Ba<sub>3</sub>Cr<sub>2</sub>O<sub>8</sub>Y (No. 1) was studied in ML-r2SCAN+U and HSE06, where its effective e<sub>33</sub> along the optimum direction equals 0.78 C/m2.

ordered Ga<sub>0.875</sub>Al<sub>0.125</sub>As (No. 216) was studied in ML-r²SCAN, where its effective e<sub>33</sub> along the optimum direction equals 0.26 C/m2.

As<sub>3</sub>Ca<sub>2</sub>HgS<sub>12</sub> (No. 43) was studied in ML-r²SCAN, where its effective e<sub>33</sub> along the optimum direction equals 0.25 C/m2.

Within ML-r²SCAN, B<sub>2</sub>Be<sub>2</sub>CaFNaO<sub>6</sub> (No. 9) is found to have an effective e<sub>33</sub> along the optimum direction of 0.39 C/m2.